Surrogate-model predictions for possibly hypothetical materials (not simulated directly):

Compound & Theory & Specific interface energy γ$_i$ [J/m^2] \\
\hline
RhGa/N-terminated diamond (001) stack & ML-r²SCAN & 3.70 \\